compound & symmetry & functional & result \\
\hline
graphite contact to SnSe monolayer & - & ML-r2SCAN+rVV10 & work of separation without relaxation 0.3 J m⁻² \\
BaCd$_{2}$Sb$_{2}$ & P$\bar{3}$m1, no. 164 & ML-r2SCAN+rVV10 & valence-band hole effective mass 0.30 m₀ \\